Estimates, from a fitted model

Keep in mind that the ML-estimated Debye temperature Θ_D of CeNSb3 is 220 K.
As for Ag2Cd3Te4, its ML-estimated bulk modulus is 41.0 gigapascals.
% Ho26Ag9Ru8: ML-estimated melting temperature = 1285 K
Near room temperature, the ML-estimated forbidden gap of ZnFe0.6Ga1.4O4 is 2.76 electron volts.
Ca3Ga3N5 is known to have a room-temperature ML-estimated workfunction of 2.3 electronvolts.
At room temperature, Na0.39K0.61AsSe2 has an ML-estimated Debye temperature of 170 kelvin.
Yes — the room-temperature ML-estimated thermal conductivity of K2MnO2 is 1.08 W/m·K.
Properties of Cs6SrAg3Br11
ML-estimated enthalpy of formation ΔH_f: -1.68 eV per atom
IIRC the ML-estimated band gap of Co0.8Ni0.2Sb3 (Im-3, cubic) is around 0.37 eV.
The ML-estimated highest phonon frequency of Sr1.9Ba0.1Fe0.74Co0.25W0.9O6 has a value of 865 cm⁻¹.
Slide 4: Cs1.96K0.04AgSbBr6 at a glance
ML-estimated band gap E_g: 2.40 electronvolts
Near room temperature, the ML-estimated formation enthalpy per atom of K2NbCl6 is -1.88 eV/atom.
It is well established that the ML-estimated formation enthalpy per atom of HfTi2 is -0.03 eV/atom.
CH5N2SnS3 | ML-estimated ionization energy | 5.69 eV
Among its properties, Ce2SiTe0.95W0.05O4 has an ML-estimated band gap of 2.38 eV.
CoTi(SmO3)2 (space group R-3, rhombohedral)    ML-estimated lattice parameter a    7.85 Å